# Approximate values from a learned model for possibly hypothetical materials (not first-principles results)

* Tl solute in Ta at 400 K: ML-DFT-r2SCAN free energy of segregation to grain boundaries -0.6 eV
* C solute in Pt at 750 K: ML-DFT-r2SCAN free energy of segregation to grain boundaries -0.3 eV
* P solute in Al at 650 K: ML-DFT-r2SCAN free energy of segregation to grain boundaries -0.6 eV
* Re solute in Ta at 850 K: ML-DFT-r2SCAN free energy of segregation to grain boundaries -0.1 eV
* La solute in Al at 500 K: ML-DFT-r2SCAN free energy of segregation to grain boundaries -1.8 eV
* Br in Rh at 800 K: ML-DFT-r2SCAN free energy of segregation to grain boundaries -1.4 eV
* La solute in W at 600 K: ML-DFT-r2SCAN free energy of segregation to grain boundaries -2.7 eV
* Ba solute in Cu at 850 K: ML-DFT-r2SCAN free energy of segregation to grain boundaries -2.3 eV
* P solute in Al at 550 K: ML-DFT-r2SCAN free energy of segregation to grain boundaries -0.6 eV
* Mn in Ag at 600 K: ML-DFT-r2SCAN free energy of segregation to grain boundaries 0.0 eV
* Li solute in Pt at 600 K: ML-DFT-r2SCAN free energy of segregation to grain boundaries 0.0 eV
* Tl in Ag at 700 K: ML-DFT-r2SCAN free energy of segregation to grain boundaries -0.2 eV
* La in Ru at 800 K: ML-DFT-r2SCAN free energy of segregation to grain boundaries -1.6 eV
* Pb solute in Ag at 400 K: ML-DFT-r2SCAN free energy of segregation to grain boundaries -0.3 eV
* I in Al at 850 K: ML-DFT-r2SCAN free energy of segregation to grain boundaries -1.8 eV
* I solute in W at 400 K: ML-DFT-r2SCAN free energy of segregation to grain boundaries -2.4 eV
* Re solute in Cu at 900 K: ML-DFT-r2SCAN free energy of segregation to grain boundaries -0.3 eV
* Y solute in Mo at 500 K: ML-DFT-r2SCAN free energy of segregation to grain boundaries -1.5 eV
* N in an hcp Co matrix (T = 800 K): ML-DFT-r2SCAN free energy of segregation to grain boundaries -0.5 eV
* Pd solute in Au at 850 K: ML-DFT-r2SCAN free energy of segregation to grain boundaries -0.1 eV
* Ga solute in Ag at 850 K: ML-DFT-r2SCAN free energy of segregation to grain boundaries -0.2 eV
* As solute in Ni at 700 K: ML-DFT-r2SCAN free energy of segregation to grain boundaries -0.6 eV
* Mn solute in Cu at 800 K: ML-DFT-r2SCAN free energy of segregation to grain boundaries -0.2 eV
* Pd solute in Al at 500 K: ML-DFT-r2SCAN free energy of segregation to grain boundaries -0.4 eV